Estimated by a model fitted to DFT

Formula	Space group	System	Theory	Result
anatase titania	-	complex of a chlorine interstitial and substitutional magnesium on the titanium site	ML-predicted hybrid DFT (HSE06)	binding energy of the complex (positive if bound) for Mg_Ti (q = -2) + Cl_i (q = 0) ⇌ (Mg_Ti-Cl_i) (q = -2) 0.45 eV
indium gallium zinc oxide	P2/m	complex of substitutional tin on the zinc site and a gallium antisite on the zinc site, chemically ordered alloy	surrogate hybrid DFT (HSE06)	binding energy of the complex (positive if bound) for Ga_Zn (q = +1) + Sn_Zn (q = +1) + e⁻ ⇌ (Ga_Zn-Sn_Zn) (q = +1) -0.13 eV
monoclinic zirconium oxide	-	complex of substitutional yttrium on the zirconium site and substitutional antimony on the zirconium site	ML-estimated hybrid DFT (HSE06)	binding energy of the complex (positive if bound) for Sb_Zr (q = +1) + Y_Zr (q = -1) ⇌ (Sb_Zr-Y_Zr) (q = 0) 0.32 eV
alpha-calcium difluoride	-	complex of substitutional silicon on the calcium site and substitutional silver on the calcium site	ML-hybrid DFT (HSE06)	binding energy of the complex (positive if bound) for neutral defects 4.49 eV
diamond-cubic germanium	-	diffusion of germanium-site lithium via germanium vacancies, q = +1	surrogate DFT (r2SCAN)	migration barrier 0.99 eV
zinc-blende ZnSe	F-43m	Cl on Se's site next to interstitial O	ML-predicted hybrid DFT (HSE06)	binding energy of the complex (positive if bound) for neutral defects 0.29 eV
wurtzite AlN	P63mc	Mg on Al's site next to Sc on Al's site	ML-hybrid DFT (HSE06)	binding energy of the complex (positive if bound) for Mg_Al (q = -1) + Sc_Al (q = 0) ⇌ (Mg_Al-Sc_Al) (q = -1) 0 eV
wurtzite beryllia	-	complex of a copper interstitial and substitutional molybdenum on the beryllium site	ML-hybrid DFT (HSE06)	binding energy of the complex (positive if bound) for Fermi energy at the conduction band edge 0.74 eV